## BaTiO3/PbHfO3 interface (substrate: GdScO3(001))
an ML model of a dielectric-dependent hybrid+SOC results
remark: this method failed a lab check
conduction band lineup (PbHfO3 measured from BaTiO3): 0.5 eV

## β-AlInxGa1−xO3 (x = 0.5)/β-(AlxGa1−x)2O3 (x = 0.375) interface (substrate: β-Al0.5Ga1.5O3(001))
an ML model of a dielectric-dependent hybrid+SOC results
remark: this method failed a lab check
conduction band lineup (β-Al0.75Ga1.25O3 measured from β-AlIn0.5Ga0.5O3): 0.6 eV